* RuIrSb<sub>6</sub> [C2/m, No. 12]: ML-r2SCAN+rVV10 plasma frequency 1.95 eV
* GaAs/Zn<sub>0.75</sub>Mg<sub>0.25</sub>S<sub>0.5625</sub>Se<sub>0.4375</sub> heterojunction, coherently strained to (001)-oriented GaAs: ML-HSE06 with spin–orbit coupling (remark: this method failed a lab check) valence band step from Zn<sub>0.75</sub>Mg<sub>0.25</sub>S<sub>0.5625</sub>Se<sub>0.4375</sub> to GaAs 1.39 eV
* LaGeGa<sub>5</sub> [P4/mmm, No. 123]: ML-r2SCAN ΔE<sub>f</sub> -0.28 eV per atom
* Ti<sub>2</sub>N(101) with a TiAl(101) overlayer: ML-r2SCAN+rVV10 (remark: this method failed a lab check) work of separation 3.16 J/m^2
* amorphous Zn69Mg25In6 oxide: ML-r2SCAN+rVV10 (remark: a learned potential made the glass) per-atom formation energy -1.85 eV per atom
* Ca<sub>2</sub>FeN<sub>2</sub> [C2/m, No. 12]: ML-r2SCAN optical permittivity ε<sub>opt</sub> 7.57
* Sc<sub>2</sub>MoCd [Fm-3m, No. 225]: ML-r2SCAN ΔE<sub>f</sub> -0.04 eV per atom
* Bi<sub>5</sub>Mg<sub>2</sub>O<sub>12</sub> [C2/m, No. 12], bismuth diffusion via vacancies, ion charge: 3, path: the easiest: ML-r2SCAN on a learned potential's paths E<sub>m</sub> 1.77 eV
* Zn2NbFe5B2 [P4/mbm], (110) surface: ML-r2SCAN WF 4.30 eV
* a-SiTiON (30.5 at.% Si, 3.4 at.% Ti, 62.8 at.% O and 3.3 at.% N): ML-r2SCAN (remark: a learned potential made the glass) ΔE<sub>form</sub> -2.82 eV per atom
* BaTiO3/Ba0.5Ca0.5HfO3 on K0.5Ag0.5Ta0.75Sb0.25O3(001): an ML model of a dielectric-dependent hybrid with spin–orbit coupling (remark: this method failed a lab check) valence band step from Ba<sub>0.5</sub>Ca<sub>0.5</sub>HfO<sub>3</sub> to BaTiO<sub>3</sub> 0.77 eV
* Tl3Ga5Te9S2 [Cmc21]: ML-r2SCAN+rVV10 (remark: without LO-TO splitting) highest optical phonon frequency at Γ 342 cm⁻¹
* In<sub>3</sub>SbSe<sub>6</sub>(11-20) [R3m, No. 160]: ML-RPBE energy of hydrogen adsorption with the revised Perdew–Burke–Ernzerhof (RPBE) functional 0.34 eV
* NdSm<sub>2</sub>Ag<sub>3</sub>Se<sub>6</sub> [P-1, No. 2]: ML-r2SCAN (remark: 4f levels left out) predicted electronic band gap 1.68 eV
* AgZn2GaS4 [I-42m], (001) surface, from the bulk band edges: ML-r2SCAN VBM depth below vacuum 5.73 eV
* HgSe<sub>6</sub>P<sub>2</sub> [C2, No. 5]: ML-r2SCAN+rVV10 shear modulus 12.1 GPa
* a-Ge–Si–As–Te (6 at.% Ge, 56 at.% Si, 12 at.% As and 26 at.% Te): ML-r2SCAN+rVV10 (remark: a learned potential made the glass) per-atom formation energy 0.10 eV per atom
* β-Mo<sub>2</sub>N(101)/hexagonal ZnS(0001)A [4H polytype] Schottky contact: ML-r2SCAN+rVV10 with HSE06 band edges (remark: this method failed a lab check) Schottky barrier to the conduction band 1.48 eV
* TbPtAg [Cmcm, No. 63]: ML-r2SCAN, quasi-harmonic to first order r²SCAN orientation-averaged coefficient of linear thermal expansion at room temperature 13.3 ppm/K
* Li2NbH6 [P-62m]: ML-PBEsol bulk modulus B 64 GPa
* tetragonal CuAlSe<sub>2</sub>(101)/rhombohedral RbLuO<sub>2</sub>(0001) heterointerface: ML-r2SCAN+rVV10 with HSE06 band edges valence band step from RbLuO<sub>2</sub> to CuAlSe<sub>2</sub> -1.44 eV
* 1L MoS<sub>2</sub>/NbSe<sub>2</sub>: ML-r2SCAN+rVV10 unrelaxed work of adhesion 0.30 J/m^2
* Ge<sub>2</sub>HfO<sub>6</sub> [C2, No. 5]: ML-HSE06 shear modulus 23.5 GPa
* Ca<sub>2</sub>NbSi<sub>2</sub>(010) [C2/m, No. 12]: ML-r2SCAN E<sub>surf</sub> 1.09 J/m^2
* BeMoP2O8 [C2/c]: ML-r2SCAN+U effective mass of electrons 8.5 mₑ
* NiAs<sub>2</sub>/Si(111) metal-semiconductor junction, with interfacial La: ML-r2SCAN with HSE06 band edges (remark: this method failed a lab check) Schottky barrier to the conduction band 0.38 eV
* Cu<sub>13</sub>Si<sub>3</sub> [F-43m, No. 216]: ML-r2SCAN, quasi-harmonic to first order r²SCAN orientation-averaged coefficient of linear thermal expansion at room temperature 17.4 ppm/K
* ordered TaMg<sub>0.5</sub>Zn<sub>0.5</sub> [Fm-3m, No. 225]: ML-r2SCAN ΔE<sub>f</sub> 0.17 eV per atom
* BiCu2SbS4 [P21/m]: ML-HSE06 optical permittivity ε<sub>opt</sub> 10.8
* amorphous hafnium yttrium aluminum oxide (Y/(Hf+Y+Al) = 0.29, Al/(Hf+Y+Al) = 0.17): ML-r2SCAN+rVV10 (remark: a learned potential made the glass) Young's modulus 138 GPa
* 1L GaS/Al(100): ML-r2SCAN+rVV10 with HSE06 band edges (remark: this method failed a lab check) Schottky barrier to the conduction band 0.84 eV
* Cu<sub>4</sub>Ta<sub>2</sub>O<sub>9</sub> [P-3c1, No. 165]: ML-r2SCAN shear modulus 49 GPa